Surrogate-model predictions

surrogate HSE run on α-quartz silicon dioxide [P3₂21, #154], Ge_Si–Crᵢ pair (remark: shallow levels aren't counted) finished: transition level ε(2+/+) measured from the VBM = 2.21 eV
ML-predicted HSE run on baddeleyite (zirconium oxide), In_Zr–W_Zr pair (remark: shallow levels aren't counted) finished: transition level ε(2+/+) measured from the VBM = 0.25 eV
estimated HSE run on sapphire (aluminium oxide), Li_Al–Nᵢ pair (remark: shallow levels aren't counted) finished: transition level ε(+/0) measured from the VBM = 1.39 eV
ML-HSE run on monoclinic hafnium dioxide, La_Hf–Te_O pair (remark: shallow levels aren't counted) finished: transition level ε(7+/5+) measured from the VBM = 0.39 eV
estimated HSE run on β-Ga2O3 [C2/m], interstitial Fe next to interstitial Ni (remark: shallow levels aren't counted) finished: transition level ε(3+/2+) measured from the VBM = 1.96 eV
ML-HSE run on bixbyite indium sesquioxide, Re_In–V_O pair (remark: shallow levels aren't counted) finished: transition level ε(2+/+) measured from the VBM = 2.23 eV
ML-estimated HSE run on gallium(III) nitride, C_N–I_N pair (remark: shallow levels aren't counted) finished: transition level ε(2+/+) measured from the VBM = 0.18 eV
surrogate HSE run on carbon [Fd3̄m, #227], Sn_C–Cuᵢ pair (remark: shallow levels aren't counted) finished: transition level ε(0/-) measured from the VBM = 4.07 eV
estimated HSE run on diamond-cubic Ge [Fd-3m], B on Ge's site next to K on Ge's site (remark: shallow levels aren't counted) finished: transition level ε(-/2-) measured from the VBM = 0.56 eV
surrogate HSE run on tetragonal strontium titanium oxide [I4/mcm, #140], Sb_Ti–Cᵢ pair (remark: shallow levels aren't counted) finished: transition level ε(0/-) measured from the VBM = 3.14 eV
ML-HSE run on 2H-molybdenum(IV) sulfide, Ag_Mo–N_S pair (remark: shallow levels aren't counted) finished: transition level ε(+/0) measured from the VBM = 0 eV
estimated HSE run on hexagonal La2O3 [P-3m1], Cd on La's site next to interstitial K (remark: shallow levels aren't counted) finished: transition level ε(0/2-) measured from the VBM = 4.81 eV
estimated HSE run on gallium(III) arsenide, Mn_Ga–Fᵢ pair (remark: shallow levels aren't counted) finished: transition level ε(-/2-) measured from the VBM = 0.9 eV
ML-predicted HSE run on cassiterite (stannic oxide), Ta_Sn–Cuᵢ pair (remark: shallow levels aren't counted) finished: transition level ε(3+/2+) measured from the VBM = 1.1 eV
ML-HSE run on zinc-blende Si₀.₅Ge₀.₅, B_Ge–Sr_Ge pair, an ordered alloy (remark: shallow levels aren't counted) finished: transition level ε(-/2-) measured from the VBM = 0.85 eV
ML-estimated HSE run on indium(III) phosphide, Crᵢ–Oᵢ pair (remark: shallow levels aren't counted) finished: transition level ε(+/0) measured from the VBM = 1.08 eV
ML-HSE run on 4H-silicon carbide, Lu_C–Hᵢ pair (remark: shallow levels aren't counted) finished: transition level ε(-/2-) measured from the VBM = 3.11 eV
ML-predicted HSE run on rhombohedral lanthanum aluminum oxide [R3̄c, #167], Re_La–Naᵢ pair (remark: shallow levels aren't counted) finished: transition level ε(0/-) measured from the VBM = 4.82 eV
estimated HSE run on h-BN [P63/mmc], interstitial Cu next to interstitial H (remark: shallow levels aren't counted) finished: transition level ε(2+/+) measured from the VBM = 1.06 eV
ML-estimated HSE run on silicon, C_Si–Ni_Si pair (remark: shallow levels aren't counted) finished: transition level ε(0/-) measured from the VBM = 0.85 eV
surrogate HSE run on β-silicon nitride [P6₃/m, #176], C_Si–Sc_Si pair (remark: shallow levels aren't counted) finished: transition level ε(2-/3-) measured from the VBM = 4.73 eV
estimated HSE run on 2H-tungsten disulphide [P6₃/mmc, #194], Hf_W–N_S pair (remark: shallow levels aren't counted) finished: transition level ε(-/2-) measured from the VBM = 0.88 eV
ML-estimated HSE run on Cu2O [Pn-3m], As on Cu's site next to interstitial Cr (remark: shallow levels aren't counted) finished: transition level ε(2+/+) measured from the VBM = 0.71 eV
surrogate HSE run on wurtzite ZnO [P63mc], Cu on Zn's site next to Ta on Zn's site (remark: shallow levels aren't counted) finished: transition level ε(3+/2+) measured from the VBM = 1.36 eV
ML-predicted HSE run on 2H-tungsten diselenide [P6₃/mmc, #194], C_Se–P_Se pair (remark: shallow levels aren't counted) finished: transition level ε(2-/3-) measured from the VBM = 1.43 eV
ML-predicted HSE run on ordered Hf₀.₅Zr₀.₅O₂ [Pc, #7], Lu_Zr–Cuᵢ pair, an ordered alloy (remark: shallow levels aren't counted) finished: transition level ε(+/0) measured from the VBM = 2.53 eV
ML-estimated HSE run on InGaZnO4 [P2/m], N on O's site next to Ti on Ga's site, an ordered alloy (remark: shallow levels aren't counted) finished: transition level ε(5+/+) measured from the VBM = 0.64 eV
surrogate HSE run on magnesia, F_O–S_O pair (remark: shallow levels aren't counted) finished: transition level ε(3+/+) measured from the VBM = 0.24 eV
ML-predicted HSE run on cubic Y2O3 [Ia-3], As on Y's site next to Li on Y's site (remark: shallow levels aren't counted) finished: transition level ε(0/2-) measured from the VBM = 3.22 eV
ML-predicted HSE run on wurtzite AlN [P63mc], Hf on Al's site next to Mn on Al's site (remark: shallow levels aren't counted) finished: transition level ε(2+/+) measured from the VBM = 0.76 eV
estimated HSE run on cubic Sc2O3 [Ia-3], Ge on Sc's site next to interstitial Cu (remark: shallow levels aren't counted) finished: transition level ε(3+/2+) measured from the VBM = 2.03 eV